compound & symmetry & functional & result \\
\hline
LiIn$_5$S$_8$ & F-43m, No. 216 & ML-r²SCAN & electronic contribution to the dielectric constant from r2SCAN 6.4 \\
Na$_2$SnBr$_4$ & Cmmm, No. 65 & ML-HSE & ion-clamped dielectric constant 3.5 \\
TlAlS$_3$ & P6$_3$/mmc, No. 194 & ML-r²SCAN & ion-clamped dielectric constant 7.6 \\
Zr$_2$Ru$_3$OsSi$_2$ & R3m, No. 160 & ML-r²SCAN & electronic contribution to the dielectric constant from r2SCAN 27 \\
TiSi$_2$C$_4$Sn & I-42m, No. 121 & ML-r²SCAN & electronic contribution to the dielectric constant from r2SCAN 9 \\
K7Ta4Nb4AgO16F16 & P1 & ML-r2SCANh & ion-clamped dielectric constant 3.0 \\
KCo2Se3 & Pc & ML-r2SCAN and r2SCAN+rVV10 & ion-clamped dielectric constant 9 \\
GdNi(SO$_4$)(OH)$_3$ & Pnma, No. 62 & ML-HSE & ion-clamped dielectric constant 2.9 \\
RbFe(SO$_4$)$_2$ & C2/m, No. 12 & ML-r2SCAN+U and HSE06 & ion-clamped dielectric constant 2.7 \\
Li2BiPuO6 & R-3 & ML-r²SCAN & ion-clamped dielectric constant 6.8 \\
Ti$_2$SN$_2$ & P1, No. 1 & ML-r²SCAN & ion-clamped dielectric constant 13 \\
Cu$_3$Cr(PO$_4$)$_4$ & Pm, No. 6 & ML-HSE06, on the structure from r2SCAN+U & ion-clamped dielectric constant 4.8 \\
Ba$_2$YTaO$_6$ & P2$_1$/c, No. 14 & ML-r²SCAN & electronic contribution to the dielectric constant from r2SCAN 4.3 \\
In28Ga3BO48 & P-1 & ML-r²SCAN & electronic contribution to the dielectric constant from r2SCAN 4.3 \\
Li$_3$ScGa$_2$As$_2$P$_4$O$_{21}$ & C2, No. 5 & ML-HSE & ion-clamped dielectric constant 2.9 \\
Ca$_5$Cu$_4$S$_7$ & P-3m1, No. 164 & ML-HSE & ion-clamped dielectric constant 5.6 \\
Ba$_4$CoTc$_2$O$_{12}$ & R-3m, No. 166 & ML-HSE & ion-clamped dielectric constant 5.4 \\
Na$_2$CO$_3$ & P2$_1$/c, No. 14 & ML-HSE & ion-clamped dielectric constant 2.2 \\
CaPbSeO6 & P312 & ML-r²SCAN & electronic contribution to the dielectric constant from r2SCAN 4.0 \\
AuInSe$_2$ & P4$_2$/m, No. 84 & ML-HSE & ion-clamped dielectric constant 5.1 \\
Cu$_4$ZrTe$_4$ & I-42m, No. 121 & ML-HSE & ion-clamped dielectric constant 9 \\
K$_3$MnF$_7$ & P4/mbm, No. 127 & ML-HSE & ion-clamped dielectric constant 2.2 \\
ordered Sr$_2$Hf$_{0.5}$Ti$_{0.5}$O$_4$ & Cmmm, No. 65 & ML-r2SCAN0 & ion-clamped dielectric constant 3.7 \\
ordered BaAl$_{1.5}$Ga$_{0.5}$P$_2$O$_9$ & C2, No. 5 & ML-r2SCAN+U and HSE06 & ion-clamped dielectric constant 2.4 \\
Y4Ge3O12 & R-3m & ML-r2SCANh & ion-clamped dielectric constant 3.8 \\
Sc2CdInS5 & P21/m & ML-HSE & ion-clamped dielectric constant 7.3 \\
Al$_3$AsTe$_2$S & Cm, No. 8 & ML-r²SCAN & electronic contribution to the dielectric constant from r2SCAN 6.8 \\
Rb$_3$MoN$_3$ & Cmcm, No. 63 & ML-r²SCAN & electronic contribution to the dielectric constant from r2SCAN 4.6 \\
Bi$_4$MnSe$_7$ & C2/m, No. 12 & ML-HSE & ion-clamped dielectric constant 14 \\
ZnMnSe$_2$ & P3m1, No. 156 & ML-HSE & ion-clamped dielectric constant 5.7 \\
Ba$_2$SiS$_4$ & Pnma, No. 62 & ML-HSE & ion-clamped dielectric constant 4.6 \\
BaIrH$_5$ & Pna2$_1$, No. 33 & ML-r²SCAN & ion-clamped dielectric constant 4.6 \\